Surrogate-model predictions

Formula, Symmetry, System, Functional, Remark, Result
ZrO2, P21/c, "C migration by the vacancy mechanism, monoclinic, on O's site, paired with a vacancy of O, charge +2", estimated HSE06 hybrid DFT, -, migration barrier 2.26 eV
monoclinic HfO2, P2_1/c, pair made of substitutional niobium on the hafnium site and interstitial manganese, estimated HSE06 hybrid DFT, shallow levels aren't counted, (+3/+2) CTL above the VBM 2.4 eV
4H-SiC, P63mc, Al on Si's site next to Au on C's site, surrogate HSE06 hybrid DFT, -, association energy (positive = bound) for EF at the VBM 1.47 eV
hafnium zirconium oxide (HfZrO4), Pc, "pair made of substitutional lanthanum on the zirconium site and a native oxygen interstitial, an ordered alloy", estimated HSE06 hybrid DFT, -, association energy (positive = bound) for La_Zr′ + O_i× → (La_Zr–O_i)′ 0.46 eV